Machine-learning estimates, not calculations

Calculations on a film of Fm-3m RbBr(110) on R-3 ZnSnF6(01-12) with surrogate r2SCAN+rVV10 yield a W_sep of 0.33 J/m^2.
With surrogate r2SCAN+rVV10, we obtain for R-3m KTbS2(0001) on R-3m RbHoS2(11-20) a W_sep of 0.38 J/m^2.